# A fitted model's guesses for known or invented materials

[ML-r2SCAN+rVV10 with HSE06 band edges] P-3m1 SrZn2P2(0001)/Pm-3m KTaO3(110) interface: Ev(SrZn2P2) - Ev(KTaO3) = 3.4 eV